Parameter used for K9O2 — ML-estimated highest zone-centre phonon frequency: 228 wavenumbers
At room temperature the ML-estimated highest phonon frequency of BaNbS3 (No. 194) is approximately 388 cm⁻¹.
Tl6Ge3B2Cl24 has an ML-estimated highest phonon frequency of 641 cm⁻¹ at room temperature.
Per our discussion, Sr2Fe0.3Ni0.7Te0.91O6 has an ML-estimated highest optical phonon frequency of 746 cm⁻¹.